Ba4In2Te2Se5 [P4/mbm], Cr on In's site; an ML model of the study of a defect (r2SCAN+rVV10, against HSE06's band edges, with one trapped carrier's self-interaction removed) (remark: further charges may be stable); defect's formation energy in mid-gap, under the growth that favours it 0.93 eV
As6 K4 Mg1 Na2 Tl2 [Cm, #8], thallium vacancy defect, under the most favorable growth conditions for the defect; ML-r2SCAN+rVV10 with HSE06 band edges (remark: further charges may be stable); formation energy with Fermi level in mid gap 0.90 eV
In1 Se8 Ti4 [F-43m, #216], indium self-interstitial, under the most favorable growth conditions for the defect; ML-r2SCAN with HSE06 band edges (remark: further charges may be stable); formation energy with Fermi level in mid gap 1.18 eV
Sr4AuTaO8 [I-4m2], Ta on Au's site, in the growth that favours it most; ML-r2SCAN with HSE06 band edges (remark: further charges may be stable); formation energy with Fermi level in mid gap 1.52 eV
Al1 Cl18 Lu2 Tl3 [P2_12_12, #18], thallium vacancy defect; an ML model of the study of a defect (r2SCAN+rVV10, against HSE06's band edges) (remark: further charges may be stable); defect's formation energy in mid-gap, under the growth that favours it 2.59 eV
Ba3 O6 W1 [R-3, #148], oxygen self-interstitial, under the most favorable growth conditions for the defect; ML-r2SCAN with HSE06 band edges (remark: further charges may be stable); formation energy with Fermi level in mid gap 1.36 eV
CeSb3Te6 [R-3m], O on Sb's site, in the growth that favours it most; ML-r2SCAN+rVV10 with HSE06 band edges (remark: further charges may be stable); formation energy with Fermi level in mid gap 1.65 eV
O8 Sn3 V2 [P6_3mc, #186], vanadium self-interstitial; an ML model of the study of a defect (r2SCAN, against HSE06's band edges) (remark: further charges may be stable); defect's formation energy in mid-gap, under the growth that favours it 1.78 eV
Si1 Te2 [I-42d, #122], nitrogen dopant on a tellurium site; an ML model of the study of a defect (r2SCAN, against HSE06's band edges) (remark: further charges may be stable); defect's formation energy in mid-gap, under the growth that favours it 2.41 eV
Al2 Ca1 O6 Si1 [R-3, #148], silicon-on-aluminum antisite defect, under the most favorable growth conditions for the defect; ML-r2SCAN with HSE06 band edges (remark: further charges may be stable); formation energy with Fermi level in mid gap 0.32 eV
AgZn2AlS4 [I-42m], Pr on Ag's site, in the growth that favours it most; ML-r2SCAN with HSE06 band edges (remark: further charges may be stable); formation energy with Fermi level in mid gap 2.62 eV
S2 Sn1 [R-3m, #166], tin vacancy defect, under the most favorable growth conditions for the defect; ML-r2SCAN+rVV10 with HSE06 band edges (remark: further charges may be stable); formation energy with Fermi level in mid gap 2.34 eV
Lu2Mo4O15 [P21/c], F on O's site, in the growth that favours it most; ML-r2SCAN with HSE06 band edges (remark: further charges may be stable); formation energy with Fermi level in mid gap 0.38 eV
Ba3 Ca1 Si2 [Ibam, #72], sodium dopant on a barium site, under the most favorable growth conditions for the defect; ML-r2SCAN with HSE06 band edges (remark: further charges may be stable); formation energy with Fermi level in mid gap 0.58 eV
Al2 Cu2 S1 Te3 [C2, #5], aluminum-on-copper antisite defect, under the most favorable growth conditions for the defect; ML-r2SCAN+rVV10 with HSE06 band edges (remark: further charges may be stable); formation energy with Fermi level in mid gap 2.29 eV
Ba2 S1 Se1 [R-3m, #166], fluorine dopant on a sulfur site, under the most favorable growth conditions for the defect; ML-r2SCAN+rVV10 with HSE06 band edges (remark: further charges may be stable); formation energy with Fermi level in mid gap -0.58 eV